# Machine-learning estimates for real and hypothetical materials (not first-principles results)

We ran ML-r²SCAN+rVV10 with HSE06 band edges on Fm-3m TiN(100) on R-3 ZnSnF6(01-12), fit 2 (remark: this method failed a lab check) and found that its n-type Schottky barrier height is 0.38 eV.